A fitted model's guesses for known or invented materials (not simulated directly):

ML-r2SCAN+rVV10 gives the NbC(100)/BeO2H2(001) interface an interface dipole (ID) of 0.69 eV.
ML-r2SCAN+rVV10 predicts that the PbF2(110)/PrSF(001) interface has an interface dipole (ID) of -1.48 eV.
ML-r2SCAN+rVV10 gives Fm-3m MgO(100) on Ibam SiS2(010) an interface dipole (ID) of 0.28 eV.
ML-r2SCAN+rVV10 gives the TmIn3(100)/GaBO3(10-11) interface an interface dipole (ID) of -0.78 eV.
ML-r2SCAN+rVV10 predicts that Fd-3m Ca2Ta2O7(110) on C2221 Y3TaO7(100) has an interface dipole (ID) of 1.30 eV.
ML-r2SCAN+rVV10 predicts that R-3m Bi2Te3(0001) on I41/amd BaCu2O2(001) has an interface dipole (ID) of 1.04 eV.
ML-r2SCAN+rVV10 gives the In2S3(001)/HfS2(0001) interface an interface dipole (ID) of 0.39 eV.
ML-r2SCAN+rVV10 gives the Ti2N(210)/InGaO3(0001) interface an interface dipole (ID) of -0.35 eV.
ML-r2SCAN+rVV10 gives the TiAl3(101)/FeSe2(101) interface an interface dipole (ID) of -0.20 eV.
ML-r2SCAN+rVV10 gives P213 RuSi(110) on P-3m1 Nd2O3(0001) an interface dipole (ID) of 1.80 eV.
ML-r2SCAN+rVV10 predicts that I-42d CuAlS2(101) on P21/c TaON(111) has an interface dipole (ID) of 0.71 eV.
ML-r2SCAN+rVV10 predicts that the HoHg(100)/InGaP2(100) [zincblende (110)] interface, lattice match 2 has an interface dipole (ID) of -1.14 eV.
ML-r2SCAN+rVV10 gives the Bi2Te2S(0001)/hexagonal Si3N4(10-10) interface an interface dipole (ID) of -1.24 eV.
ML-r2SCAN+rVV10 predicts that P41212 SiO2(001) on F-43m InAs(110) has an interface dipole (ID) of 2.24 eV.
ML-r2SCAN+rVV10 predicts that the BaMoO3(111)/AlGaN2(100) [wurtzite (11-20)] interface, lattice match 2 has an interface dipole (ID) of -0.43 eV.
ML-r2SCAN+rVV10 gives Pm-3m ScPt(110) on C2/m As2Te3(100) an interface dipole (ID) of -0.73 eV.
ML-r2SCAN+rVV10 predicts that the CdAs2(110)/ZrSiO4(110) interface has an interface dipole (ID) of -0.05 eV.
ML-r2SCAN+rVV10 predicts that the NaI(100)/RuAl2(101) interface has an interface dipole (ID) of -1.25 eV.
ML-r2SCAN+rVV10 gives Fd-3m Si(110) on F-43m CdS(110) an interface dipole (ID) of 0.48 eV.
ML-r2SCAN+rVV10 gives the RbSmSe2(10-14)/cubic GaN(100) interface, lattice match 2 an interface dipole (ID) of -2.18 eV.
ML-r2SCAN+rVV10 gives the LaPb3(100)/CuAlS2(110) interface an interface dipole (ID) of -1.53 eV.
ML-r2SCAN+rVV10 gives the Ba5Sb4(100)/AlN(11-20) interface an interface dipole (ID) of 0.07 eV.
ML-r2SCAN+rVV10 gives the CaO2(001)/CdZnTe2(001) [zincblende (100)] interface an interface dipole (ID) of -0.82 eV.
ML-r2SCAN+rVV10 gives the Pd4Se(001)/HfGeTe4(010) interface an interface dipole (ID) of 0.28 eV.
ML-r2SCAN+rVV10 gives the Ni3Si(111)/SrMg2As2(0001) interface an interface dipole (ID) of 2.11 eV.
ML-r2SCAN+rVV10 predicts that the NiO(100)/Ba2PdF6(100) interface has an interface dipole (ID) of 0.14 eV.
ML-r2SCAN+rVV10 predicts that P63/mmc CuS(0001) on R-3m KPrS2(10-14) has an interface dipole (ID) of 0.69 eV.
ML-r2SCAN+rVV10 predicts that the Pr(0001)/GeAsSe(001) interface has an interface dipole (ID) of -1.58 eV.
ML-r2SCAN+rVV10 predicts that the PbTe(100)/LiCl(100) interface has an interface dipole (ID) of 0.17 eV.
ML-r2SCAN+rVV10 gives the AuSn(10-11)/RbHoSe2(11-20) interface, lattice match 2 an interface dipole (ID) of 1.28 eV.
ML-r2SCAN+rVV10 predicts that the WSi2(101)/RbHoS2(10-14) interface has an interface dipole (ID) of 2.14 eV.
ML-r2SCAN+rVV10 predicts that Pnma PtSi(100) on P63/mmc MoS2(0001) has an interface dipole (ID) of 0.23 eV.